| Crystal | Symmetry | System | Theory | Remark | Result |
|---|---|---|---|---|---|
| ordered K0.5Na0.5Cu3S2 | P-3m1, #164 | v_Na | ML-hybrid DFT (HSE06) | further charges may be stable | (1−/0) defect level above the top of the valence band 0.1 eV |
| amorphous Ag50Si27Sr23 oxide | - | - | ML-r²SCAN+rVV10 | a learned potential made the glass | formation energy per atom (E_form) -2.1 eV atom⁻¹ |
| Sr2InSiP | P2_1/m, #11 | at 300 K | ML-r²SCAN+rVV10 | - | isotope-pure lattice thermal conductivity (LTC) 2.3 W/(m·K) |
| GaSb0.8125As0.1875–Mg0.875Hg0.125Se heterointerface (substrate: AlAs(001)) | - | - | ML-HSE06+SOC | this method failed a lab check | valence band lineup (GaAs0.1875Sb0.8125 measured from Hg0.125Mg0.875Se) 2.2 eV |
| Fm-3m Co2MnSi(110) on Fm-3m TiC(100) | - | - | ML-r²SCAN+rVV10 | this method failed a lab check | separation work 3.1 J/m2 |
| TlMn3AuTe4(011) | Ima2, #46 | - | ML-DFT (r2SCAN) | - | ionization potential 5.0 eV |
| LaMnInSe3 | P2_1/m, #11 | - | ML-r²SCAN+rVV10 | - | average electron effective mass 2.1 m0 |
| Sr8As2Se3SF2 | I4/mmm, #139 | - | ML-r²SCAN+rVV10 | - | E_form -2.4 eV atom⁻¹ |
| In0.1875Ga0.8125As0.6875P0.3125/AlAs on GaSb(001) | - | - | ML-HSE06+SOC | this method failed a lab check | valence band lineup (In0.1875Ga0.8125As0.6875P0.3125 measured from AlAs) 0.4 eV |
| Cs3Mn2Br7 | I4/mmm, #139 | - | ML-hybrid DFT (HSE06) | - | optical dielectric constant 3.2 |
| indium arsenide covered by amorphous P0.8La0.2O2.3 | - | - | ML-r²SCAN with hybrid band edges | a learned potential made the glass; this method failed a lab check | conduction band lineup (P0.8La0.2O2.3 measured from InAs) 5.1 eV |
| Ca3MoO6(11-23) | P-3c1, #165 | - | ML-RPBE | - | Ead of H using RPBE -0.7 eV |
| rhombohedral RbLaS2 (10-14)/cubic argon (111) interface, coincidence cell 2 | - | - | ML-r²SCAN+rVV10 | this method failed a lab check | separation work 0.2 J/m2 |
| Ba5Sb2O2 | Cc, #9 | - | ML-DFT (r2SCAN) | - | compression modulus 33 GPa |
| Ca2AuFe | Cmcm, #63 | neutral v_Fe, Fe-rich | ML-DFT (r2SCAN) | - | defect formation energy 0.4 eV |
| Y2InSi2(010) | Pbam, #55 | - | ML-DFT (r2SCAN) | - | surface formation energy 1.0 J/m2 |
| cubic TmAu (110)/tetragonal yttrium phosphate (100) | - | - | ML-r²SCAN+rVV10 with HSE06 band edges | this method failed a lab check; 4f levels left out | electron barrier height 2.4 eV |
| Rh2Ir2Cu | Immm, #71 | - | ML-DFT (r2SCAN) | - | unscreened plasma frequency 5.7 eV |
| Ca2Zn3SeS4 | I-4m2, #119 | v_Ca, in the growth that favours it most | ML-r²SCAN with HSE06 band edges | further charges may be stable | energy of defect formation with the Fermi level at the gap centre 0.7 eV |
| zinc oxide (0001)–TaRh3 interface | - | - | ML-r²SCAN with HSE06 band edges | this method failed a lab check | electron barrier height -0.3 eV |
| thiospinel FeSc2S4(100) | - | from the bulk band edges | ML-DFT (r2SCAN) | - | ionization potential 5.2 eV |
| P6/mmm TaB2(10-11) on Pmna PdP2O6(010) | - | - | ML-r²SCAN+rVV10 with HSE06 band edges | this method failed a lab check | electron barrier height 1.9 eV |
| MgZr4(PO4)6 | Pc, #7 | - | ML-DFT (r2SCAN) | - | static relative permittivity 9 |
| R-3m NaInSe2(11-20) on P63/mmc Mg(0001) | - | - | ML-r²SCAN+rVV10 | this method failed a lab check | separation work 1.1 J/m2 |